ML estimates for materials that may not exist:

## Ir3Hf/a-HfO2 stack, with 7 interfacial O atoms per nm²
ML-r²SCAN results
remark: a learned potential made the glass
work of separation W_sep without relaxation: 3.67 J/m²

## crystalline Ir3Ru/a-Al2O3 stack
ML-r²SCAN results
remark: a learned potential made the glass
work of separation W_sep without relaxation: 1.28 J/m²

## GaTi on amorphous HfSiO4
ML-r²SCAN results
remark: a learned potential made the glass
work of separation W_sep without relaxation: 1.20 J/m²

## GaHf/a-HfO2 stack
ML-r²SCAN results
remark: a learned potential made the glass
work of separation W_sep without relaxation: 2.45 J/m²

## crystalline rhenium monocarbide/a-ZrO2 stack, with 4.5 interfacial O atoms per nm²
ML-r²SCAN results
remark: a learned potential made the glass
work of separation W_sep without relaxation: 3.07 J/m²

## Pt3La/a-HfO2 stack
ML-r²SCAN results
remark: a learned potential made the glass
work of separation W_sep without relaxation: 2.49 J/m²

## crystalline CaMoC2/a-Al2O3 stack, with 4.5 interfacial O atoms per nm²
ML-r²SCAN results
remark: a learned potential made the glass
work of separation W_sep without relaxation: 2.43 J/m²

## crystalline TcW/a-ZrO2 stack
ML-r²SCAN results
remark: a learned potential made the glass
work of separation W_sep without relaxation: 2.93 J/m²

## Ag3W/a-HfO2 stack
ML-r²SCAN results
remark: a learned potential made the glass
work of separation W_sep without relaxation: 0.72 J/m²

## Zr3Bi/a-HfO2 stack
ML-r²SCAN results
remark: a learned potential made the glass
work of separation W_sep without relaxation: 2.19 J/m²

## crystalline RuTc/a-ZrO2 stack
ML-r²SCAN results
remark: a learned potential made the glass
work of separation W_sep without relaxation: 2.07 J/m²

## Mn3Re/a-HfO2 stack, with 4.5 interfacial O atoms per nm²
ML-r²SCAN results
remark: a learned potential made the glass
work of separation W_sep without relaxation: 2.87 J/m²